ML-r2SCAN on a learned potential's paths gives lutetium diffusion via vacancies in cubic LuOs4Sb12 (No. 204) (path: the easiest) an activation barrier for hopping of 3.1 eV.